Output of a DFT surrogate for known or invented materials:

K4HfS4 (No. 121) by ML-r2SCAN+rVV10 => hole DOS effective mass 6.9 m_e
Fr2PH12C15O3 (P1) by ML-r2SCAN+rVV10 => C13 9 GPa
NiAgRuRh3 (Cmmm) by ML-r2SCAN => imaginary dielectric function ε_2 (interband only) at 1 eV 89
Tb4Pr4P3Se4S (No. 65) by ML-r2SCAN+rVV10 => ρ × λ (worst axis) 29.2 ×10⁻¹⁶ Ω m²